# Approximate values from a learned model for known or invented materials

Formula & Symmetry & Method & Solar energy absorption of an opaque layer [%] \\
\hline
Cu4La5 & C2/m, no. 12 & ML-r²SCAN & 33.9 \\